Estimates for ideal, clean interfaces

estimated r²SCAN+rVV10 predicts that C2/c BiO2(001) on Fm-3m CdF2(111) has a work of separation of 0.79 J/m².
estimated r²SCAN+rVV10 gives CsBr(110) deposited on Ba3W2O9(01-12) a work of separation of 0.49 J/m².
estimated r²SCAN+rVV10 predicts that GaSe(0001) (P6_3/mmc) deposited on MgPSe3(0001) has a work of separation of 0.27 J/m².
estimated r²SCAN+rVV10 predicts that Sn(101) deposited on Ti2AlN(10-10) has a work of separation of 1.83 J/m².
estimated r²SCAN+rVV10 predicts that Cu3Au(100) deposited on NdZn(100) has a work of separation of 3.18 J/m².
estimated r²SCAN+rVV10 gives bcc W(110) deposited on Li2ZrF6(10-11) (remark: this method failed a lab check: work of separation) a work of separation of 0.39 J/m².
estimated r²SCAN+rVV10 gives I41md NbAs(001) on P63/mmc NiSb(10-10) a work of separation of 2.66 J/m².
estimated r²SCAN+rVV10 gives Cr3C2(101) deposited on BaNbO3(100) a work of separation of 2.73 J/m².
estimated r²SCAN+rVV10 gives Cu3Ge(100) deposited on AuZn(110) a work of separation of 2.33 J/m².
estimated r²SCAN+rVV10 predicts that P2/c ScNbO4(010) on R-3m MgCN2(01-12) has a work of separation of 1.04 J/m².
estimated r²SCAN+rVV10 gives 1T'-MoTe2(001) deposited on CaMg2Sb2(0001) (remark: this method failed a lab check: work of separation) a work of separation of 0.41 J/m².
estimated r²SCAN+rVV10 gives Sr3BiN(110) deposited on cubic ZrO2(110) a work of separation of 1.01 J/m².
estimated r²SCAN+rVV10 predicts that WS2(0001) deposited on CuGaS2(103) has a work of separation of 0.26 J/m².
estimated r²SCAN+rVV10 predicts that Ag(001) on MoN(10−11) (δ-MoN structure) (remark: this method has passed no lab check, and failed one on pairs that react) has a work of separation of 2.08 J/m².
estimated r²SCAN+rVV10 predicts that RhSi(110) deposited on HfGeO4(001) (remark: this method failed a lab check: work of separation) has a work of separation of 0.79 J/m².
estimated r²SCAN+rVV10 predicts that BiGaO3(001) deposited on TcP3(100) has a work of separation of 1.1 J/m².
estimated r²SCAN+rVV10 predicts that Ta3N5(001) deposited on Y3GaO6(110) has a work of separation of 1.67 J/m².
estimated r²SCAN+rVV10 predicts that Si3Ge(112) [diamond structure (110)] deposited on ZnAs(010) has a work of separation of 1.97 J/m².
estimated r²SCAN+rVV10 gives Fm-3m Pt(100) on Pm-3m ScRh3(100) a work of separation of 5.63 J/m².
estimated r²SCAN+rVV10 gives the Ca(111)/N-terminated MoN(11−20) (δ-MoN structure) interface (remark: this method has passed no lab check, and failed one on pairs that react) a work of separation of 2.64 J/m².
estimated r²SCAN+rVV10 gives ScAlO3(100) deposited on BaSnF6(10-10) a work of separation of 0.85 J/m².
estimated r²SCAN+rVV10 predicts that Ag2SiS3(001) deposited on InGaSb2(001) [zincblende (100)] has a work of separation of 1.1 J/m².
estimated r²SCAN+rVV10 predicts that ThN(111) deposited on AgAlTe2(101) (remark: this method failed a lab check: work of separation) has a work of separation of 1.88 J/m².
estimated r²SCAN+rVV10 predicts that VIr3(111) deposited on YPt2(111) has a work of separation of 4.32 J/m².
estimated r²SCAN+rVV10 gives PtIn2(110) deposited on NaMgF3(001) (remark: this method failed a lab check: work of separation) a work of separation of 0.41 J/m².
estimated r²SCAN+rVV10 predicts that P63/mmc Na3P(0001) on P-3m1 Ac2O3(0001) has a work of separation of 0.54 J/m².
estimated r²SCAN+rVV10 gives Ru5Si3(010) deposited on NaN3(11-20) (remark: this method failed a lab check: work of separation) a work of separation of 0.76 J/m².
estimated r²SCAN+rVV10 gives I4/mmm VNi3(001) on Fm-3m SnTe(100) (remark: this method failed a lab check: work of separation) a work of separation of 2.39 J/m².
estimated r²SCAN+rVV10 predicts that LaMg(111) deposited on Mn2Au(001) has a work of separation of 2.36 J/m².
estimated r²SCAN+rVV10 gives CoAl(100) deposited on ZnSe2(100) (remark: this method failed a lab check: work of separation) a work of separation of 3.4 J/m².
estimated r²SCAN+rVV10 predicts that Pt3Te4(0001) deposited on Ti6O(10-10) has a work of separation of 2.67 J/m².
estimated r²SCAN+rVV10 gives the In(101)/CaWO4(001) (scheelite structure) interface (remark: this method failed a lab check: a work of adhesion's change between two substrates) a work of separation of 0.36 J/m².